Surrogate-model predictions (not simulated directly).

We ran ML-r2SCAN meta-GGA on AlGaPd$_{6}$Ti$_{5}$ (C2/m, monoclinic) and found that its intrinsic resistivity at 300 K is 78 uOhm cm.

When HfZr4N (P2/m) is calculated with ML-r2SCAN meta-GGA, the intrinsic resistivity at 300 K is 67 uOhm cm.

We ran ML-r2SCAN meta-GGA on La$_{5}$N$_{7}$ (C2/m, monoclinic) and found that its intrinsic resistivity at 300 K is 95 uOhm cm.

When Pd$_{5}$Sb$_{12}$ScSn$_{3}$Sr (I4mm, tetragonal) is calculated with ML-PBEsol+SOC, the intrinsic resistivity at 300 K is 60 uOhm cm.

When FeMo$_{2}$Ru$_{2}$ (Cm, monoclinic) is calculated with ML-GGA-PBEsol, the intrinsic resistivity at 300 K is 45.3 uOhm cm.

We ran ML-r2SCAN meta-GGA on Ir$_{2}$La (Imma, orthorhombic) and found that its intrinsic resistivity at 300 K is 63 uOhm cm.

We ran ML-r2SCAN meta-GGA on Pd$_{3}$Ru$_{2}$Sb$_{5}$ (P$\bar{1}$, triclinic) and found that its intrinsic resistivity at 300 K is 55 uOhm cm.

We ran ML-r2SCAN meta-GGA on Sn$_{7}$Y$_{9}$Zn$_{12}$ (I4/mmm, tetragonal) and found that its intrinsic resistivity at 300 K is 49 uOhm cm.

When B$_{72}$Mg$_{35}$Th (Cm, monoclinic) is calculated with ML-r2SCAN meta-GGA, the intrinsic resistivity at 300 K is 18.6 uOhm cm.

When Mn2Fe3 (P4/mmm) is calculated with ML-r2SCAN meta-GGA, the intrinsic resistivity at 300 K is 33.3 uOhm cm.

When C$_{8}$Hf$_{2}$Sr$_{3}$Ta$_{2}$ (I4/mmm, tetragonal) is calculated with ML-r2SCAN meta-GGA, the intrinsic resistivity at 300 K is 41.8 uOhm cm.

When Al$_{4}$B$_{9}$C$_{2}$Hf$_{3}$ (R$\bar{3}$c, rhombohedral) is calculated with ML-r2SCAN meta-GGA, the intrinsic resistivity at 300 K is 15.7 uOhm cm.